ML-HSE06 + spin-orbit coupling gives the junction between In0.625Ga0.375As0.875P0.125 and In0.25Ga0.75As0.625Sb0.375 grown on InAs0.75Sb0.25(001) (remark: this method failed a lab check) a VBO (In0.625Ga0.375As0.875P0.125 − In0.25Ga0.75As0.625Sb0.375) of -0.27 eV. ML-HSE06 + spin-orbit coupling predicts that CdS0.5Se0.5/GaP0.6875Sb0.3125 on Si0.71875Ge0.28125(001) (remark: this method failed a lab check) has a VBO (CdS0.5Se0.5 − GaP0.6875Sb0.3125) of -1.11 eV. ML-r2SCAN+U and HSE06 gives Fe5Mn3Ca3OF21 (P2_1/m) a high-frequency dielectric constant of 2.32. ML-r2SCAN with HSE06 band edges predicts that Er5Si3 in contact with Ge(001) (remark: this method failed a lab check; 4f levels left out) has an n-type Schottky barrier of 0.29 eV.